Estimates, from a fitted model

Columns: ML-estimated highest optical phonon frequency [cm^-1]; ML-estimated thermal conductivity [W/m·K]; ML-estimated linear thermal expansion coefficient [10⁻⁶/K]; ML-estimated Young's modulus E [GPa]
Ca2PHO = 1700, 3.14, 13.9, 90
LuH1.96O0.001N0.019 = 1200, 44.4, 15.2, 140
Be0.53Zn0.47S = 570, 12.7, 7.4, 120
NdCrS4 = 440, 2.10, 11.2, 90
B5Se2 = 1200, 31.4, 8.1, 160
Ca2InSiN = 570, 3.28, 14.2, 100
Cs2CoSe2 = 270, 0.84, 25.7, 21
Al0.002Cr2.006Ga0.002Ni0.982O4 = 680, 7.3, 7.6, 160